# A fitted model's guesses for known or invented materials (not simulated directly)

[ML-r2SCAN + SOC] KPb2S4 (space group Cm): valence spin splitting = 9.04 meV
[ML-r2SCAN + SOC] C6H10P4 (space group P2_1/c): valence spin splitting = 0.00 meV
[ML-r2SCAN + SOC] RbLiSe (space group P4/nmm): valence spin splitting = 0.00 meV
[ML-r2SCAN + SOC] Sr2ZrF8 (space group C2/m): valence spin splitting = 0.00 meV
[ML-r2SCAN + SOC] K2RbTlInCl7 (space group R3): valence spin splitting = 1.07 meV
[ML-r2SCAN + SOC] B13H11N3O7 (space group P2_1): valence spin splitting = 0.00 meV
[ML-r2SCAN + SOC] Rb2MnAs2S6 (space group P-3): valence spin splitting = 0.00 meV
[ML-r2SCAN + SOC] NaSn2O3(OH)3 (space group Cm): valence spin splitting = 0.05 meV
[ML-r2SCAN + SOC] Li2(OH)I (space group Pnma): valence spin splitting = 0.00 meV
[ML-r2SCAN + SOC] Cu2InAlSeTe3 (space group P1): valence spin splitting = 0.52 meV
[ML-r2SCAN + SOC] CaYAgSe3 (space group C2/m): valence spin splitting = 0.00 meV
[ML-r2SCAN + SOC] K3MgCl5 (space group I4/mcm): valence spin splitting = 0.00 meV